Properties predicted by machine learning (not calculations):

ML-r2SCAN+rVV10 run on Cu(001) bonded to NiGe(011) finished: vertical distance across the interface = 1.65 angstrom
ML-r2SCAN+rVV10 run on Zr(0001) bonded to rutile-structured TiO₂(110) finished: vertical distance across the interface = 1.11 angstrom
ML-r2SCAN+rVV10 run on Au(001) bonded to Y₂Si₂O₇(110) finished: vertical distance across the interface = 2.34 angstrom
ML-r2SCAN+rVV10 run on Cu3Au(111) on IrSi(010) (MnP structure) finished: vertical distance across the interface = 1.93 angstrom
ML-r2SCAN+rVV10 run on Ir(111) on PdSi(111) (MnP structure) finished: vertical distance across the interface = 1.79 angstrom
ML-r2SCAN+rVV10 run on Fe(110) bonded to WB(112) finished: vertical distance across the interface = 1.63 angstrom
ML-r2SCAN+rVV10 run on Co(0001) bonded to Al-terminated AlB₂(0001) finished: vertical distance across the interface = 1.89 angstrom
ML-r2SCAN+rVV10 run on Ce(111) bonded to Ti-terminated Ti₂AlN(0001) finished: vertical distance across the interface = 2.73 angstrom
ML-r2SCAN+rVV10 run on RuAl(110) bonded to tungsten carbide-structured TaN(101̄0) finished: vertical distance across the interface = 1.87 angstrom
ML-r2SCAN+rVV10 run on Ce(001) bonded to LaAlO₃(101̄4) finished: vertical distance across the interface = 1.72 angstrom
ML-r2SCAN+rVV10 run on Ag(111) bonded to Mo-terminated MoB₂(0001) finished: vertical distance across the interface = 2.43 angstrom
ML-r2SCAN+rVV10 run on Sn(100) bonded to Sn-terminated Zr₂SnC(0001) finished: vertical distance across the interface = 2.82 angstrom
ML-r2SCAN+rVV10 run on Ru(0001) bonded to anatase-structured TiO₂(101) finished: vertical distance across the interface = 1.86 angstrom
ML-r2SCAN+rVV10 run on AgMg(110) on Ti-ended Ti5Si3(10−11) (Mn5Si3 structure) finished: vertical distance across the interface = 1.79 angstrom
ML-r2SCAN+rVV10 run on Ga(010) bonded to baddeleyite-structured HfO₂(1̄11) finished: vertical distance across the interface = 1.58 angstrom
ML-r2SCAN+rVV10 run on Cu(001) bonded to MoO₃(100) finished: vertical distance across the interface = 1.62 angstrom
ML-r2SCAN+rVV10 run on Ca(111) bonded to Al₂SiO₅(001) finished: vertical distance across the interface = 1.42 angstrom
ML-r2SCAN+rVV10 run on Cd(0001) bonded to Al-terminated V₂AlC(0001) finished: vertical distance across the interface = 2.60 angstrom
ML-r2SCAN+rVV10 run on CuAu(101) bonded to NbC(001) finished: vertical distance across the interface = 2.34 angstrom
ML-r2SCAN+rVV10 run on CuZn(110) on ZnO(10−10) (wurtzite structure) finished: vertical distance across the interface = 2.13 angstrom
ML-r2SCAN+rVV10 run on Ta(110) bonded to LaGaO₃(010) finished: vertical distance across the interface = 1.46 angstrom
ML-r2SCAN+rVV10 run on Al(111) bonded to C-terminated W₂C(110) finished: vertical distance across the interface = 1.81 angstrom
ML-r2SCAN+rVV10 run on Pt(111) bonded to B-terminated ScB₂(0001) finished: vertical distance across the interface = 1.90 angstrom
ML-r2SCAN+rVV10 run on Na(110) bonded to MgWO₄(1̄11) finished: vertical distance across the interface = 1.23 angstrom
ML-r2SCAN+rVV10 run on Fe(110) bonded to KBr(001) finished: vertical distance across the interface = 2.84 angstrom
ML-r2SCAN+rVV10 run on Ta(110) bonded to ZnGa₂O₄(001) finished: vertical distance across the interface = 1.47 angstrom
ML-r2SCAN+rVV10 run on CuZn(110) on NiGe(111) (MnP structure) finished: vertical distance across the interface = 1.83 angstrom
ML-r2SCAN+rVV10 run on Co(0001) bonded to NaTaO₃(001) finished: vertical distance across the interface = 1.48 angstrom
ML-r2SCAN+rVV10 run on K(110) bonded to PbF₂(111) finished: vertical distance across the interface = 2.06 angstrom
ML-r2SCAN+rVV10 run on Ru(0001) on Si-ended RuSi(111) (caesium chloride structure) finished: vertical distance across the interface = 1.83 angstrom
ML-r2SCAN+rVV10 run on Zn(0001) on MoSi-ended Mo5Si3(110) (W5Si3 structure) finished: vertical distance across the interface = 1.90 angstrom
ML-r2SCAN+rVV10 run on Ce(001) on TiAl-ended Ti3AlC(111) (antiperovskite structure) finished: vertical distance across the interface = 2.58 angstrom